A fitted model's guesses for materials that may not exist (not first-principles results)

Q: What does ML-r2SCAN+rVV10 give for α-Ge3N4(10-10) on top of perovskite NdScO3(101), fit 3 (remark: this method failed a lab check)?
A: The work of separation is 2.4 J/m^2.

Q: What does ML-r2SCAN+rVV10 give for Fm-3m Co2FeAl(110) on R-3m RbTmO2(10-14) (remark: this method failed a lab check)?
A: The work of separation is 1.0 J/m^2.

Q: What does ML-r2SCAN+rVV10 give for cubic BaF2(111) on top of rhombohedral RbLuS2(0001) (remark: this method failed a lab check)?
A: The work of separation is 0.2 J/m^2.

Task: estimate the ML-r2SCAN+rVV10 result for R-3m As(0001) on Fm-3m PrH2(111) (remark: this method failed a lab check).
Answer: work of separation 1.1 J/m^2

Q: What does ML-r2SCAN+rVV10 give for tetragonal MoSi2(001) on top of trigonal SrMg2N2(10-11) (remark: this method failed a lab check)?
A: The work of separation is 1.3 J/m^2.

Q: What does ML-r2SCAN+rVV10 give for R-3m PtTe(0001) on I-42d AgInTe2(001) (remark: this method failed a lab check)?
A: The work of separation is 0.3 J/m^2.

Task: estimate the ML-r2SCAN+rVV10 result for CsCl-type TlCl(110) on top of cubic BAs(110), fit 3 (remark: this method failed a lab check).
Answer: work of separation 0.5 J/m^2

Task: estimate the ML-r2SCAN+rVV10 result for monoclinic MoO2(100) on top of fcc Al(111), fit 3 (remark: this method failed a lab check).
Answer: work of separation 2.0 J/m^2

Q: What does ML-r2SCAN+rVV10 give for P-6m2 WN(10-10) on P63/mmc Mo2GaC(10-10) (remark: this method failed a lab check)?
A: The work of separation is 1.6 J/m^2.

Q: What does ML-r2SCAN+rVV10 give for cubic Rb2S(110) on top of cubic CdSe(110) (remark: this method failed a lab check)?
A: The work of separation is 0.7 J/m^2.

Task: estimate the ML-r2SCAN+rVV10 result for cubic InSb(111)A on top of tetragonal Zr9S2(101), fit 2 (remark: this method failed a lab check).
Answer: work of separation 2.5 J/m^2

Task: estimate the ML-r2SCAN+rVV10 result for hexagonal Ru(0001) on top of tetragonal Nb5Te4(110), fit 2 (remark: this method failed a lab check).
Answer: work of separation 2.2 J/m^2